Calculated results with some random noise added

| crystal | system | theory | binding energy (positive if they attract) (In_Hf(0) + Sc_Hf(-1) → In_Hf–Sc_Hf(-1)) [eV] |
|---|---|---|---|
| monoclinic HfO<sub>2</sub> | complex of hafnium-site indium and hafnium-site scandium (In<sub>Hf</sub>–Sc<sub>Hf</sub>) | approximate HSE06 | 0.11 |